formula  symmetry  case  theory  EA [eV]
monoclinic BRuO4(0 0 1) slab  P2_1/c  from the bulk band edges  ML-r2SCAN  6.4
tetragonal Ca3O4(0 0 1) slab  P4_2/mbc  from the bulk band edges  ML-r2SCAN  0.5
tetragonal CaAg2S2(1 0 1) slab  I4_1/amd  from the bulk band edges  ML-r2SCAN+rVV10  3.1
monoclinic V2Mn3O8(3 1 -1) slab  C2/m  from the bulk band edges  ML-r2SCAN+U  4.2
orthorhombic Ba2Sr4Zr3O12(3 1 1) slab  Pmma  from the bulk band edges  ML-r2SCAN  0.6
chalcopyrite BeGeAs2(1 1 0) slab  -  from the bulk band edges  ML-HSE06  4.1
tetragonal NiSi3N4(0 0 1) slab  I-42m  from the bulk band edges  ML-HSE06  3.2
Al2SnS  I-42d  (102) surface, from the bulk band edges  ML-HSE06  3.7